Calculated results with some random noise added

zinc oxide, oxygen monovacancy adjacent to a substitutional tin impurity at the zinc site by approximate DFT-HSE06 → association energy (E_F at midgap, > 0 is attractive) 0.23 eV
sinoite (disilicon dinitride oxide), nitrogen antisite on the oxygen site adjacent to a substitutional boron impurity at the silicon site by approximate DFT-HSE06 → association energy (B(Si)^{1-} + N(O)^{0} -> (B(Si)–N(O))^{1-}, > 0 is attractive) 0.21 eV
α-quartz germanium dioxide (P3121, No. 152), substitutional nitrogen impurity at the oxygen site adjacent to a substitutional nitrogen impurity at the oxygen site by approximate DFT-HSE06 (remark: the host may rearrange around N_O–N_O(+2)) → association energy (N(O)^{1+} + N(O)^{1+} -> (N(O)–N(O))^{2+}, > 0 is attractive) 3.23 eV
ordered ferroelectric HZO (Pc, No. 7), tungsten hopping between interstitial positions, charge state +6 by approximate DFT-r2SCAN (remark: r2SCAN's barrier changed by -1.08 eV from the smaller supercell to the larger, so it may not be converged in the cell's size; In r2SCAN a form with the displaced host atom further from the guest, or the host further rearranged, lies up to 0.8 eV below the lowest compact form; The r2SCAN search in 96 sites also met a path whose top is at only about 2.0 eV) → migration energy (E_m) parallel to [0 0 1] 2.56 eV
Si (Fd-3m), vanadium migration by the interstitial mechanism, diamond-cubic, charge 0, unpaired electrons: 1 by approximate DFT-r2SCAN (remark: If the spin changes on the way, to 5 unpaired electrons, the barrier in r2SCAN could be as low as 1.18 eV; In HSE06 the form with 5 unpaired electrons is 0.09 eV lower, and its own barrier is 1.00 eV; If the spin changes on the way, to 3 unpaired electrons, the barrier in r2SCAN could be as low as 1.38 eV; If the spin changes on the way, to 3 unpaired electrons, the barrier in HSE06 could be as low as 1.12 eV) → 3D migration barrier 2.14 eV
CuAu-I ordered InGaAs2 (P-4m2, No. 115), substitutional tellurium impurity at the arsenic site adjacent to a substitutional tellurium impurity at the arsenic site, long-range-ordered alloy by approximate DFT-HSE06 → association energy (neutral defects, > 0 is attractive) 0.23 eV
cubic scandium oxide, substitutional magnesium impurity at the scandium site adjacent to a substitutional magnesium impurity at the scandium site by approximate DFT-HSE06 → association energy (E_F at the CBM, > 0 is attractive) -0.37 eV
4H-silicon carbide, substitutional oxygen impurity at the carbon site adjacent to a substitutional boron impurity at the carbon site by approximate DFT-HSE06 → association energy (B(C)^{1-} + O(C)^{0} -> (B(C)–O(C))^{1-}, > 0 is attractive) 0.53 eV
gallium phosphide, gallium-vacancy-assisted migration of gallium-site tin, charge state -2 by approximate DFT-HSE06 → 3D migration barrier 2.5 eV
α-alumina (R-3c, No. 167), substitutional yttrium impurity at the aluminum site adjacent to a substitutional gallium impurity at the aluminum site by approximate DFT-HSE06 → association energy (neutral defects, > 0 is attractive) 0.09 eV
m-hafnium oxide, substitutional titanium impurity at the hafnium site adjacent to a substitutional silicon impurity at the hafnium site by approximate DFT-HSE06 → association energy (Si(Hf)^{0} + Ti(Hf)^{0} -> (Si(Hf)–Ti(Hf))^{0}, > 0 is attractive) 0.55 eV
IGZO (P2/m, No. 10), substitutional silicon impurity at the gallium site adjacent to a substitutional hafnium impurity at the indium site, long-range-ordered alloy by approximate DFT-HSE06 → association energy (Hf(In)^{1+} + Si(Ga)^{1+} -> (Hf(In)–Si(Ga))^{2+}, > 0 is attractive) 0.2 eV
indium phosphide, phosphorus monovacancy adjacent to a substitutional oxygen impurity at the phosphorus site by approximate DFT-HSE06 (remark: the host may rearrange around O_P–v_P(+2); the host may rearrange around O_P–v_P(0)) → transition level (2+/0) above E_v 0.99 eV
wurtzite GaN (P63mc), Mg on Ga's site next to Si on Ga's site by approximate DFT-HSE06 → association energy (Mg(Ga)^{1-} + Si(Ga)^{1+} -> (Mg(Ga)–Si(Ga))^{0}, > 0 is attractive) 0.8 eV
bixbyite In2O3 (Ia-3), F on O's site next to a vacancy of In by approximate DFT-HSE06 (remark: the host may rearrange around F_O–v_In(+1)) → transition level (1+/2−) above E_v 1.74 eV
fluorite-type calcium fluoride (Fm-3m, No. 225), sodium hopping between interstitial positions, charge state +1 by approximate DFT-HSE06 → 3D migration barrier 2.07 eV
alpha-quartz silica, oxygen monovacancy adjacent to a substitutional phosphorus impurity at the silicon site by approximate DFT-HSE06 → association energy (P(Si)^{1-} + V(O)^{0} -> (P(Si)–V(O))^{1-}, > 0 is attractive) 1.19 eV
ZrO2 (P21/c), N migration by the interstitial mechanism, monoclinic, charge +3 by approximate DFT-r2SCAN → migration barrier in the (1 0 0) plane 1.81 eV
aluminum nitride, substitutional scandium impurity at the aluminum site adjacent to a substitutional scandium impurity at the aluminum site by approximate DFT-HSE06 → association energy (neutral defects, > 0 is attractive) 0.42 eV
monoclinic gallium oxide, substitutional sulfur impurity at the oxygen site adjacent to a substitutional sulfur impurity at the oxygen site by approximate DFT-HSE06 → transition level (2+/0) above E_v 1.63 eV
tetragonal strontium titanate (I4/mcm, No. 140), strontium monovacancy adjacent to a substitutional sodium impurity at the strontium site by approximate DFT-HSE06 (remark: sensitive to the host's soft mode; the perfect host can distort, which the reference lacks; the host may rearrange around Na_Sr–v_Sr(0)) → transition level (0/3−) above E_v 0.63 eV
beta-silicon nitride, silicon antisite on the nitrogen site adjacent to a substitutional phosphorus impurity at the silicon site by approximate DFT-HSE06 (remark: P_Si–Si_N(-1) can rearrange into a lower defect; P_Si–Si_N can rearrange into a lower defect) → association energy (P(Si)^{0} + Si(N)^{1-} -> (P(Si)–Si(N))^{1-}, > 0 is attractive) 4.91 eV
diamond (carbon), silicon–vacancy pair by approximate DFT-HSE06 → double acceptor level (1−/2−) above E_v 2.52 eV
2H-tungsten diselenide, selenium monovacancy adjacent to a substitutional chlorine impurity at the selenium site by approximate DFT-HSE06 → association energy (Cl(Se)^{1+} + V(Se)^{0} -> (Cl(Se)–V(Se))^{1+}, > 0 is attractive) 0.51 eV
ZnTe (F-43m), Al on Zn's site next to Cl on Te's site by approximate DFT-HSE06 (remark: the host may rearrange around Al_Zn–Cl_Te(0); Al_Zn–Cl_Te can rearrange into a lower defect; the host may rearrange around Cl_Te(-1)) → association energy (Al(Zn)^{1+} + Cl(Te)^{1-} -> (Al(Zn)–Cl(Te))^{0}, > 0 is attractive) 0.41 eV
gallium arsenide, substitutional sulfur impurity at the arsenic site adjacent to a gallium antisite on the arsenic site by approximate DFT-HSE06 → association energy (Ga(As)^{0} + S(As)^{1+} -> (Ga(As)–S(As))^{1+}, > 0 is attractive) 0.26 eV
diamond-cubic Ge (Fd-3m), P on Ge's site next to P on Ge's site by approximate DFT-HSE06 → association energy (E_F at the VBM, > 0 is attractive) -0.59 eV
rutile tin dioxide, tin–oxygen divacancy by approximate DFT-HSE06 (remark: v_O–v_Sn can rearrange into a lower defect; v_Sn can rearrange into a lower defect) → association energy (V(O)^{2+} + V(Sn)^{3-} -> (V(O)–V(Sn))^{1-}, > 0 is attractive) 4.56 eV
2H-MoS2 (P63/mmc), Se on S's site next to W on Mo's site by approximate DFT-HSE06 → association energy (neutral defects, > 0 is attractive) -0.17 eV
boron nitride (F-43m, No. 216), substitutional sulfur impurity at the nitrogen site adjacent to a substitutional carbon impurity at the boron site by approximate DFT-HSE06 (remark: C_B–S_N(0) can rearrange into a lower defect; C_B–S_N can rearrange into a lower defect) → association energy (C(B)^{1-} + S(N)^{1+} -> (C(B)–S(N))^{0}, > 0 is attractive) 1.19 eV
bixbyite yttrium oxide (Ia-3, No. 206), oxygen-vacancy-assisted migration of oxygen-site chlorine, charge state +1 by approximate DFT-r2SCAN (remark: At the highest saddle the closed shell isn't the lowest electronic state; If the spin changes on the way, to 2 unpaired electrons, the barrier in r2SCAN could be as low as 2.29 eV) → 3D migration barrier 2.45 eV
rhombohedral lithium tantalate (R3c, No. 161), germanium hopping between interstitial positions, charge state +4 by approximate DFT-r2SCAN → 3D migration barrier 2.86 eV